Estimates from a network trained on simulations for possibly hypothetical materials (not calculations):

Task: estimate the ML-RPBE result for the (101) surface of RhNiIr in Imma.
Answer: adsorption energy of S by RPBE -1.88 eV

Q: What does ML-RPBE give for Rh2TiGa (001) in C2/m, monoclinic?
A: The adsorption energy of CO by RPBE is -1.03 eV.

Task: estimate the ML-RPBE result for IrZn2Sb (101) in Pnma, orthorhombic.
Answer: adsorption energy of C by RPBE 3.20 eV

Q: What does ML-RPBE give for LaAgSn (30-32) in P-62m, hexagonal?
A: The adsorption energy of CO by RPBE is -0.97 eV.

Q: What does ML-DFT-r2SCAN give for the (021) surface of Sc3GaO6 in Cmc21?
A: The adsorption energy of H2O by r2SCAN is -1.14 eV.

Q: What does ML-RPBE give for Th3Zn3GeN7 (100) in Pm-3m, cubic?
A: The adsorption energy of H by RPBE is -0.57 eV.

Task: estimate the ML-RPBE result for ZrNi5P2 (010) in Immm, orthorhombic.
Answer: adsorption energy of H by RPBE -0.66 eV

Q: What does ML-DFT-r2SCAN give for SnGeBi (110) in P4/nmm, tetragonal?
A: The adsorption energy of N by r2SCAN is 0.81 eV.

Q: What does ML-RPBE give for the (10-11) surface of Zr12Pb9C2I4 in P-6m2?
A: The adsorption energy of OH by RPBE is -1.51 eV.

Q: What does ML-RPBE give for Hf4TaN5 (310) in I4/m, tetragonal?
A: The adsorption energy of N by RPBE is -0.36 eV.

Task: estimate the ML-RPBE result for UCaSn (11-20) in P63mc, hexagonal.
Answer: adsorption energy of CO by RPBE -1.54 eV

Q: What does ML-DFT-r2SCAN give for Zr5NbRh6 (123) in Immm, orthorhombic?
A: The adsorption energy of OH by r2SCAN is -2.11 eV.